Estimates, from a fitted model

# ML-estimated volume per atom [Å³]; ML-estimated Debye temperature θ_D [kelvins]; ML-estimated enthalpy of formation [eV/atom]; ML-estimated indentation hardness [GPa]
C6IN2OF2 is 15.75 180 -0.17 2.05
InH4SrN3 is 11.38 360 -0.40 3.52
K2Co3P2O8(OH)2 is 12.17 410 -1.97 4.53
Pd2GdMnI2O12 is 13.51 300 -1.15 5.0
intermetallic CdCo2 is 13.90 290 0.15 2.59
Dy2Be3Sb4S12 is 21.6 260 -1.00 1.87
BaW6S8 (barium tungsten sulfide) is 19.56 250 -0.86 5.3
SrZnGe is 24.7 290 -0.53 3.04